Every entry in this file is a machine-learned estimate of what the listed functional would return, not a calculated or measured result. Some random noise has been added.

Modelling aluminum substituting for Si located at the Si(001)/Pt3Ga boundary (remark: an idealized interface) with estimated DFT-r2SCAN, one finds that the dopant segregation energy (best interface site relative to the semiconductor interior, negative if the interface is preferred) is -1.97 eV.
We consider the Ti(Hf)–Ca(Hf) complex in m-HfO2, for which the estimated DFT-HSE06 binding energy (positive if they attract) (between neutral defects) is 0.62 eV.
The estimated DFT-HSE06 number for the binding energy (positive if they attract) (between neutral defects) of Nb at a substitutional site complexed with Re at a substitutional site in diamond-cubic Ge is 2.7 eV.
When C_i–Au_Ge in zincblende SiGe (modeled as an ordered alloy) is treated with estimated DFT-HSE06, the binding energy of the complex for neutral pair from neutral constituents (positive if bound) is 1.1 eV.
When the arsenic-on-Si substitution at the SiGe(110) face beneath a layer of TiSi (remark: an idealized interface) is treated with estimated DFT-r2SCAN, the segregation energy (negative when the best interface site is more stable than a site inside the semiconductor) is -1.05 eV.
The relaxed film-substrate work of separation for a film of Au(111) on BaO(001) with oxygen at an areal density of 4.7 nm^-2 at the interface (remark: this method failed a lab check: a work of adhesion's change between two substrates), according to estimated r2SCAN+rVV10, is 0.6 J m-2.
The estimated DFT-r2SCAN data give the interfacial dopant segregation energy for a single cobalt interstitial at an interface site in the Nb3Ir (relaxed from COD 4124664)/Si(111) stack (remark: an idealized interface) as about -1.8 eV.
Entry for an interstitial nickel atom in the interfacial region of Ti0.6Zn0.4O1.6/SiGe(001) (remark: an idealized interface; a learned potential made the glass): estimated DFT-r2SCAN interfacial segregation energy = about -0.24 eV.
In the case of one lithium atom in an interstitial position at the buried interface of ScSi-covered Si(111) (remark: an idealized interface), the solute segregation energy (energy with the dopant at its preferred interface site less that with it in the semiconductor) from estimated DFT-r2SCAN is 0.3 eV.
Next is the interface between Cu(111) and YF3(010) containing 2/3 ML of fluorine (remark: not checked against measurements), where estimated DFT-r2SCAN puts the relaxed separation energy per unit area at 0.07 J m-2.
For the complex binding energy (neutral pair from neutral constituents, energy cost of separating the pair) for As on Ge's site next to Li on Si's site in zinc-blende SiGe (F-43m, an ordered alloy), the estimated DFT-HSE06 value is about 1.9 eV.
The complex binding energy (neutral defects, energy cost of separating the pair) for a Mo_{i}-V_{Zn} pair in wurtzite ZnO, according to estimated DFT-HSE06, is 7.5 eV.
